ML estimates.

## InTe in R3m, No. 160, As_Te center
ML-DD-RSH-CAM results
remark: further charges may be stable
(0/1−) thermodynamic transition level below the conduction band edge: 1.05 eV

## KSb in P21/c, No. 14, Te_Sb center
ML-r²SCAN+rVV10 with HSE06 band edges results
remark: further charges may be stable
(0/1−) thermodynamic transition level below the conduction band edge: 0.36 eV

## Ca2SnO4 in Pbam, No. 55, Li_Ca center
ML-DD-RSH-CAM results
remark: further charges may be stable
(0/1−) thermodynamic transition level below the conduction band edge: 3.82 eV

## Ba3Mg2Cu2As4 in R-3, No. 148, V_Ba center
ML-r²SCAN with HSE06 band edges results
remark: further charges may be stable
(0/1−) thermodynamic transition level below the conduction band edge: 0.97 eV

## WS2 in P63/mmc, No. 194, V_S center
ML-HSE06 results
remark: further charges may be stable
(0/1−) thermodynamic transition level below the conduction band edge: 0.38 eV

## IrP2 in P21/c, No. 14, S_P center
ML-DD-RSH-CAM results
remark: further charges may be stable
(0/1−) thermodynamic transition level below the conduction band edge: 0.01 eV

## BaAl(GaO3)F2 in R-3, Al vacancy
ML-r²SCAN with HSE06 band edges results
remark: further charges may be stable
(0/1−) thermodynamic transition level below the conduction band edge: 5.18 eV

## Na4TeO5 in I4/m, No. 87, C_O center
ML-r²SCAN with HSE06 band edges results
remark: further charges may be stable
(0/1−) thermodynamic transition level below the conduction band edge: 0.65 eV

## AgMg2GaTe4 in I-42m, No. 121, vanadium substituting for Ga
ML-r²SCAN+rVV10 with HSE06 band edges results
remark: further charges may be stable
(0/1−) thermodynamic transition level below the conduction band edge: 0.57 eV

## CaZn3SiN4 in I41/a, No. 88, Zn_Ca center
ML-DD-RSH-CAM results
remark: further charges may be stable
(0/1−) thermodynamic transition level below the conduction band edge: 0.29 eV

## Cu2CdSiSeS3 in Cm, No. 8, Ba_S center
ML-DD-RSH-CAM results
remark: further charges may be stable
(0/1−) thermodynamic transition level below the conduction band edge: 0.37 eV

## Cu2CdSnSe3S in Cm, No. 8, Ru_Sn center
ML-HSE06 results
remark: further charges may be stable
(0/1−) thermodynamic transition level below the conduction band edge: 0.01 eV

## beta-FeSi2, C_Si center
ML-r²SCAN with HSE06 band edges results
remark: further charges may be stable
(0/1−) thermodynamic transition level below the conduction band edge: 0.36 eV

## MnWN2 in P63/mmc, Mn vacancy
ML-HSE06 results
remark: further charges may be stable
(0/1−) thermodynamic transition level below the conduction band edge: 1.35 eV

## MoO2Cl2 in Pmc21, No. 26, Cl_i center
ML-DD-RSH-CAM results
remark: further charges may be stable
(0/1−) thermodynamic transition level below the conduction band edge: 1.21 eV

## Ag2MgSiSe3S in Cm, No. 8, Cr_Mg center
ML-HSE06 results
remark: further charges may be stable
(0/1−) thermodynamic transition level below the conduction band edge: 0.43 eV

## La2O2(SO4) in C2/c, No. 15, Bi_O center
ML-r²SCAN with HSE06 band edges results
remark: further charges may be stable
(0/1−) thermodynamic transition level below the conduction band edge: 2.95 eV

## YOF in P21/c, V on Y's site
ML-HSE06 results
remark: further charges may be stable
(0/1−) thermodynamic transition level below the conduction band edge: 2.46 eV

## CuScO2 in R-3m, N on O's site
ML-HSE06 results
remark: further charges may be stable
(0/1−) thermodynamic transition level below the conduction band edge: 3.02 eV

## Al4AsP3 in P-43m, No. 215, As_Al center
ML-r²SCAN with HSE06 band edges results
remark: further charges may be stable
(0/1−) thermodynamic transition level below the conduction band edge: 0.01 eV

## SbPO4 in P21/m, No. 11, C_Sb center
ML-HSE06 results
remark: further charges may be stable
(0/1−) thermodynamic transition level below the conduction band edge: 3.37 eV

## Cu2CdSiTe2S2 in Fmm2, Cd vacancy
ML-HSE06 results
remark: further charges may be stable
(0/1−) thermodynamic transition level below the conduction band edge: 1.16 eV

## chalcopyrite CdSiP2, B_Si center
ML-HSE06 results
remark: further charges may be stable
(0/1−) thermodynamic transition level below the conduction band edge: 1.89 eV

## BaHf2O5 in C2/m, Ta on Hf's site
ML-r²SCAN with HSE06 band edges results
remark: further charges may be stable
(0/1−) thermodynamic transition level below the conduction band edge: 0.20 eV

## RbBiS2 in R-3m, No. 166, Pb_Bi center
ML-r²SCAN+rVV10 with HSE06 band edges results
remark: further charges may be stable
(0/1−) thermodynamic transition level below the conduction band edge: 1.58 eV

## MgAu2F8 in P21/c, No. 14, O_F center
ML-r²SCAN with HSE06 band edges results
remark: further charges may be stable
(0/1−) thermodynamic transition level below the conduction band edge: 0.47 eV

## YPdBi in F-43m, interstitial H
ML-DD-RSH-CAM results
remark: further charges may be stable
(0/1−) thermodynamic transition level below the conduction band edge: 0.18 eV

## InP in F-43m, No. 216, C_In center
ML-r²SCAN+rVV10 with HSE06 band edges results
remark: further charges may be stable
(0/1−) thermodynamic transition level below the conduction band edge: 0.05 eV

## Ag2CdSiSe2S2 in C2, Na on Cd's site
ML-r²SCAN with HSE06 band edges results
remark: further charges may be stable
(0/1−) thermodynamic transition level below the conduction band edge: 1.56 eV

## BaK2O2 in I41/amd, Pd on Ba's site
ML-r²SCAN with HSE06 band edges results
remark: further charges may be stable
(0/1−) thermodynamic transition level below the conduction band edge: 1.52 eV

## Sr3P14 in P21/c, No. 14, C_P center
ML-HSE06 results
remark: further charges may be stable
(0/1−) thermodynamic transition level below the conduction band edge: 1.74 eV

## ScAlF6 in R-3, S on F's site
ML-HSE06 results
remark: further charges may be stable
(0/1−) thermodynamic transition level below the conduction band edge: 3.57 eV